Estimated by a model fitted to DFT

We ran surrogate r2SCAN+rVV10 on I-42m V3S(100) on Fm-3m LaTe(100) and found that its ideal work of separation is 2.01 J/m^2.
We ran surrogate r2SCAN+rVV10 on Pm-3m YPt3(100) on Fm-3m Th(100) and found that its ideal work of separation is 4.64 J/m^2.
When P63/mmc Zr(10-10) on P63/mmc Ti(10-10) is calculated with surrogate r2SCAN+rVV10, the ideal work of separation is 3.82 J/m^2.
When orthorhombic Ru5Si3(110) on hexagonal WC(10-11) is calculated with surrogate r2SCAN+rVV10, the ideal work of separation is 5.07 J/m^2.